Machine-learning estimates, not calculations

| Compound | Space group | System | Theory | Remark | Result |
|---|---|---|---|---|---|
| CaF2 | Fm-3m | +2 state of Be_int, fluorite-type | ML-predicted r2SCAN | - | long-range migration barrier 0.96 eV |
| β-Ga2O3 | - | P atom occupying a Ga site next to Ti replacing a Ga atom | estimated HSE06 | - | binding energy of the pair in charge state +2 0.1 eV |
| 4H-SiC | - | first-neighbour pair formed by one Cl atom in place of a host C atom and F occupying one C site | estimated HSE06 | shallow levels aren't counted | +1/0 level, VBM-referenced 2.46 eV |
| GeO2 | P42/mnm | Mo migration by the interstitial mechanism, rutile, charge +2 | estimated r2SCAN | - | diffusion barrier 1.52 eV |
| zinc-blende InP | F-43m | N atom occupying a P site next to a Cr interstitial | ML-predicted HSE06 | shallow levels aren't counted | energy of the +1/0 transition above the valence band top 0.98 eV |
| monoclinic ZrO2 | P21/c | one Nb atom in place of a host Zr atom in the first coordination shell of the Li_Zr substitutional defect | surrogate HSE06 | - | binding energy (attraction positive) for Li_Zr(0) + Nb_Zr(+1) → Li_Zr–Nb_Zr(+1) 0.24 eV |
| bixbyite In2O3 | - | Ge on the In site paired with interstitial Cl | estimated HSE06 | - | association energy for Ge_In(+1) + Cl_i(+1) → Ge_In–Cl_i(+2) -0.14 eV |
| HfZrO4 | Pc | Si_O substitutional defect and the Be-on-Hf substitution side by side, an ordered alloy | surrogate HSE06 | - | equilibrium binding energy at the host's own trapped hole's level 2.69 eV |
| rock-salt MgO | - | carbon at an oxygen site paired with scandium at a magnesium site | ML-HSE06 | shallow levels aren't counted | ε(0/-1) above the valence band maximum 3.74 eV |
| α-Al2O3 | R-3c | single Sn atom replacing Al and Cl at an interstitial site side by side | ML-estimated HSE06 | shallow levels aren't counted | transition level for +2/+1 relative to the VBM 2.75 eV |
| cubic Y2O3 | - | Mo on Y's site next to interstitial O | ML-HSE06 | shallow levels aren't counted | -1/-2 thermodynamic level below the CBM 1.15 eV |
| InGaZnO4 | P2/m | Li on Zn's site next to interstitial Co, an ordered alloy | ML-estimated HSE06 | - | pair binding energy at total charge 0 0.69 eV |
| rutile TiO2 | - | Na_Ti substitutional defect as a nearest neighbour of Li substituting for Ti | ML-predicted HSE06 | shallow levels aren't counted | transition level above valence band (-2/-4) 1.02 eV |
| rhombohedral LaAlO3 | #167 | migration of the vanadium interstitial, +2 charge state | surrogate DFT (r2SCAN) | - | migration barrier 2.04 eV |
| low quartz (SiO2) | - | Be substituting for Si as a nearest neighbour of interstitial Cu | estimated HSE06 | - | binding energy for Be_Si(-2) + Cu_i(+1) → Be_Si–Cu_i(-1) 3.26 eV |
| zinc-blende CdTe | F-43m | Ca on Cd's site next to Na on Cd's site | ML-estimated HSE06 | - | binding energy (positive if they attract) (Fermi level at mid-gap) -0.01 eV |